Estimates for ideal, clean interfaces

When trigonal PtSe$_{2}$(0001) on a rhombohedral PtCoO$_{2}$(01$\bar{1}$2) substrate is calculated with ML-estimated r2SCAN+rVV10, the work per unit area to separate the interface into two free surfaces is 1 J/m².
We ran ML-estimated r2SCAN+rVV10 on I41md NbP(001) on Pnma PdSi(111) and found that its work per unit area to separate the interface into two free surfaces is 3.8 J/m².
We ran ML-estimated r2SCAN+rVV10 on Fm-3m YN(100) on Pm-3m KMgF3(100) and found that its work per unit area to separate the interface into two free surfaces is 0.7 J/m².
We ran ML-estimated r2SCAN+rVV10 on cubic Ag(110) on a cubic YZn(100) substrate and found that its work per unit area to separate the interface into two free surfaces is 2.4 J/m².
When tetragonal Ta$_{3}$B$_{2}$(100) on an orthorhombic LaRh(010) substrate is calculated with ML-estimated r2SCAN+rVV10, the work per unit area to separate the interface into two free surfaces is 2.6 J/m².
We ran ML-estimated r2SCAN+rVV10 on tetragonal Ta$_{3}$B$_{2}$(111) on a monoclinic AlWO$_{4}$(20$\bar{1}$) substrate (remark: this method failed a lab check: work of separation) and found that its work per unit area to separate the interface into two free surfaces is 1.9 J/m².
When hexagonal Pt$_{2}$Si$_{3}$(0001) on a cubic LaTe(100) substrate is calculated with ML-estimated r2SCAN+rVV10, the work per unit area to separate the interface into two free surfaces is 2 J/m².
When P-421c Pd4S(001) on I4/mmm OsAl2(001) is calculated with ML-estimated r2SCAN+rVV10 (remark: this method failed a lab check: work of separation), the work per unit area to separate the interface into two free surfaces is 4.5 J/m².
When P-6m2 TaN(10-11) on R-3m GeSb2Te4(0001) is calculated with ML-estimated r2SCAN+rVV10 (remark: this method failed a lab check: work of separation), the work per unit area to separate the interface into two free surfaces is 2.1 J/m².
We ran ML-estimated r2SCAN+rVV10 on orthorhombic Ca$_{2}$Sn(100) on a cubic SrSe(100) substrate and found that its work per unit area to separate the interface into two free surfaces is 0.7 J/m².
We ran ML-estimated r2SCAN+rVV10 on rhombohedral Sb(01$\bar{1}$5) on a cubic ScPt(110) substrate and found that its work per unit area to separate the interface into two free surfaces is 1.4 J/m².
When tetragonal Sr$_{2}$Nb$_{5}$O$_{9}$(001) on a tetragonal ThOS(001) substrate is calculated with ML-estimated r2SCAN+rVV10 (remark: this method failed a lab check: work of separation), the work per unit area to separate the interface into two free surfaces is 1.5 J/m².
When hexagonal Ho(10$\bar{1}$0) on a hexagonal GaN(11$\bar{2}$0) substrate is calculated with ML-estimated r2SCAN+rVV10 (remark: this method failed a lab check: work of separation), the work per unit area to separate the interface into two free surfaces is 3 J/m².
We ran ML-estimated r2SCAN+rVV10 on cubic Au(110) on a hexagonal CdS(0001)B substrate (remark: this method failed a lab check: work of separation) and found that its work per unit area to separate the interface into two free surfaces is 1.3 J/m².
We ran ML-estimated r2SCAN+rVV10 on cubic Ni(100) on an orthorhombic BaZnOS(011) substrate (remark: this method failed a lab check: work of separation) and found that its work per unit area to separate the interface into two free surfaces is 1.6 J/m².
We ran ML-estimated r2SCAN+rVV10 on the interface between Ca(111) and Zr-terminated SrZrO$_{3}$(101) (orthorhombic perovskite type) (remark: this method failed a lab check: a work of adhesion's change between two substrates) and found that its reversible work per unit area to separate the interface into two free surfaces is 1.2 J/m².
We ran ML-estimated r2SCAN+rVV10 on cubic NbIr$_{3}$(100) on a cubic ScN(100) substrate (remark: this method failed a lab check: work of separation) and found that its work per unit area to separate the interface into two free surfaces is 2.7 J/m².
We ran ML-estimated r2SCAN+rVV10 on tetragonal Rb$_{2}$HgO$_{2}$(001) on a hexagonal CdS(10$\bar{1}$0) substrate and found that its work per unit area to separate the interface into two free surfaces is 0.3 J/m².
We ran ML-estimated r2SCAN+rVV10 on orthorhombic Ta$_{3}$S$_{2}$(010) on a cubic Mg$_{2}$Sn(110) substrate (remark: this method failed a lab check: work of separation) and found that its work per unit area to separate the interface into two free surfaces is 0.6 J/m².
We ran ML-estimated r2SCAN+rVV10 on cubic ZnTe(100) on an orthorhombic Na$_{2}$PtO$_{2}$(001) substrate and found that its work per unit area to separate the interface into two free surfaces is 0.7 J/m².
We ran ML-estimated r2SCAN+rVV10 on the orthorhombic nickel monosilicide (001)/tetragonal potassium tetrachloroplatinate (201) interface (remark: this method failed a lab check: work of separation) and found that its work per unit area to separate the interface into two free surfaces is 0.5 J/m².
We ran ML-estimated r2SCAN+rVV10 on tetragonal Ca$_{2}$ZnN$_{2}$(001) on a cubic ScNiSb(110) substrate and found that its work per unit area to separate the interface into two free surfaces is 1.2 J/m².
When Fm-3m Ni(111) on I4/mcm Zr2Ni(101) is calculated with ML-estimated r2SCAN+rVV10, the work per unit area to separate the interface into two free surfaces is 4.2 J/m².
We ran ML-estimated r2SCAN+rVV10 on Pm-3m Ni3Si(111) on I4/mmm VNi3(112) and found that its work per unit area to separate the interface into two free surfaces is 5.3 J/m².
When cubic LaZn(100) on a cubic Pd(111) substrate is calculated with ML-estimated r2SCAN+rVV10, the work per unit area to separate the interface into two free surfaces is 4.1 J/m².
We ran ML-estimated r2SCAN+rVV10 on Fm-3m SrS(100) on I4/mmm BaO2(001) and found that its work per unit area to separate the interface into two free surfaces is 0.4 J/m².
When cubic NaI(110) on an orthorhombic Sc$_{2}$S$_{3}$(001) substrate is calculated with ML-estimated r2SCAN+rVV10, the work per unit area to separate the interface into two free surfaces is 0.5 J/m².
When tetragonal In(110) on a cubic Ni$_{3}$Si(100) substrate is calculated with ML-estimated r2SCAN+rVV10, the work per unit area to separate the interface into two free surfaces is 3.4 J/m².
We ran ML-estimated r2SCAN+rVV10 on cubic Ti$_{2}$C(110) on a rhombohedral NaHF$_{2}$(01$\bar{1}$2) substrate (remark: this method failed a lab check: work of separation) and found that its work per unit area to separate the interface into two free surfaces is 1.6 J/m².
We ran ML-estimated r2SCAN+rVV10 on cubic Cs$_{2}$SnCl$_{6}$(110) on a monoclinic PbTi$_{3}$O$_{7}$(100) substrate and found that its work per unit area to separate the interface into two free surfaces is 0.4 J/m².
When orthorhombic CaAg(111) on a W(110) [Im$\bar{3}$m] substrate is calculated with ML-estimated r2SCAN+rVV10, the work per unit area to separate the interface into two free surfaces is 2.5 J/m².
When F-43m ZnTe(100) on P4/nmm BaHCl(101) is calculated with ML-estimated r2SCAN+rVV10, the work per unit area to separate the interface into two free surfaces is 0.6 J/m².